Estimates for ideal, clean interfaces

Crystal, Functional, Remark, Ideal work of separation [J/m^2]
NaF(100)/ZrSe2(0001), ML-r2SCAN+rVV10, -, 0.2
Zr(0001)/BeO(0001)B, ML-r2SCAN+rVV10, this method failed a lab check: work of separation, 1.6
ThSe(100)/Ag3PO4(100), ML-r2SCAN+rVV10, this method failed a lab check: work of separation, 2.5
Fd-3m PrPt2(100) on Pm-3m TbMg(110), ML-r2SCAN+rVV10, -, 2.8
PtSi(101)/Tc(10-10), ML-r2SCAN+rVV10, -, 3.8
ErMg(100)/Bi2GeTe4(0001), ML-r2SCAN+rVV10, this method failed a lab check: work of separation, 2.4
Pd3S(001)/CaMg2N2(0001), ML-r2SCAN+rVV10, this method failed a lab check: work of separation, 1.6
Pm-3n Nb3Te(110) on Fd-3m LiZn(110), ML-r2SCAN+rVV10, -, 3
Nb5Si3(110)/YZn(111), ML-r2SCAN+rVV10, -, 3.2
B-ended VB2(0001)/Ti(0001) interface, ML-r2SCAN+rVV10, "this method has passed no lab check, and failed one on pairs that react", 8.1
TaGe2(0001)/CuS(0001), ML-r2SCAN+rVV10, -, 1.8
SrTl(110)/Pt3Si(10-1), ML-r2SCAN+rVV10, -, 2.5